Within ML-DFT (r2SCAN), Y₆RhZn(101) surface (I4/mmm, No. 139) is found to have a work function of 3.09 eV. Bi₆PaO₁₂(101̄0) surface (R3̄, No. 148) was studied in ML-DFT (r2SCAN), where its work function equals 5.12 eV.